Machine-learning estimates, not calculations

With estimated r2SCAN+rVV10, we obtain for cation-ordered rock-salt Li₃NbO₄ (110) covered by cubic GaSb (110) an interface separation energy of 0.47 J m-2.